Estimates, from a fitted model

Columns: ML-estimated band gap [eV]; ML-estimated formation enthalpy [eV/atom]; ML-estimated melting point [K]; ML-estimated bulk modulus K [GPa]; ML-estimated static dielectric constant
FeBi(SO3)3: 2.61 -1.4 824 42.5 11.8
La1.8Ce0.2PN2: 1.30 -1.5 1761 91 27.1
Cu2ZnSnS3.39Se0.61: 1.43 -0.56 1225 70 11.4
Ba0.17Cd0.83Te (barium cadmium telluride): 1.60 -0.73 1229 34.6 12.7
AsBa2CdP: 1.16 -1.0 1380 40.9 18.7
K2Sm2Hf3O10 (potassium samarium hafnium oxide): 5.18 -3.5 2393 139 24.6
Ba2MgV2S8 (barium magnesium vanadium sulfide): 1.50 -1.5 1287 35.4 12.0
AsBrMn3Se4: 2.02 -0.65 1099 29.8 13.5
Cl2Ni9O18V4: 2.22 -1.7 1632 118 7.7
MgNiS2 (magnesium nickel sulfide): 0.94 -1.0 1519 71 16.0
Hg0.03Cd0.97I2 (mercury cadmium iodide): 3.37 -0.69 742 18.1 9.6
Ca2FeN2 (calcium iron nitride): 1.09 -0.8 1592 85 15.2
BaIn2Se3Te4: 1.22 -0.74 970 26.5 20.7
AgK2Se4Si: 2.31 -0.9 920 21.1 8.6
K0.98Rb0.02Cl (potassium rubidium chloride): 8.37 -2.3 1012 18.0 4.75
BiS0.89Se0.11I: 1.50 -0.40 808 23.7 42.7